Estimated by a model fitted to DFT

[surrogate r2SCAN+rVV10] cubic MgS(100) covered by C15 YNi2(111) (remark: this method failed a lab check: work of separation): work of separation = 1.45 J/m²
[surrogate r2SCAN+rVV10] hexagonal BN(0001) covered by cubic ThN(111) (remark: this method failed a lab check: work of separation): work of separation = 0.55 J/m²
[surrogate r2SCAN+rVV10] Chevrel-phase Mo3Te4(10-11) covered by fcc Al(111): work of separation = 0.95 J/m²
[surrogate r2SCAN+rVV10] Pm-3m PdCu3(111) on F-43m YNiSb(100) (remark: this method failed a lab check: work of separation): work of separation = 2.39 J/m²